Output of a DFT surrogate for materials that may not exist

orthorhombic Ga₂LiO₃ (No. 71); ML-PBEsol; modulus of elasticity in shear 76 GPa
monoclinic Ag₂BaF₈Ti (No. 10); ML-r2SCAN (remark: without LO-TO splitting); top zone-centre optical mode 596 cm^-1
tetragonal GaN₂Sm (No. 122); ML-r2SCAN (remark: without LO-TO splitting); top zone-centre optical mode 659 cm^-1
cubic SrS (strontium sulfide) (No. 216), Hᵢ center, at the chemical potential limit most favorable to the defect; ML-r2SCAN with HSE06 band edges (remark: further charges may be stable); defect formation enthalpy with the Fermi energy at midgap 1.57 eV